Neural-network predictions (not simulated directly)

| Crystal | Symmetry | System | Method | Isochoric volumetric heat capacity [MJ/(m³ K)] |
|---|---|---|---|---|
| NdInO$_{3}$ | P6$_{3}$cm | at 300 K | ML-r2SCAN meta-GGA | 2.25 |
| Zr2TlIrSe11 | P21/c | at 300 K | ML-r2SCAN meta-GGA | 1.54 |
| VCuGeRuO$_{6}$ | Pmn2$_{1}$ | at 300 K | ML-r2SCAN meta-GGA | 3.07 |
| MnZr(PO$_{4}$)$_{2}$ | I$\bar{4}$m2 | at 300 K | ML-r²SCAN+U | 2.47 |
| ScAgW$_{2}$O$_{8}$ | P2/c | at 300 K | ML-r2SCAN meta-GGA | 2.56 |
| Sr13MgN6O5 | Pnn2 | at 300 K | ML-r2SCAN meta-GGA | 1.93 |
| CdBeTe$_{2}$ | Pmn2$_{1}$ | at 300 K | ML-r²SCAN+rVV10 | 1.34 |
| LaGdO$_{3}$ | P3m1 | at 300 K | ML-r2SCAN meta-GGA | 2.20 |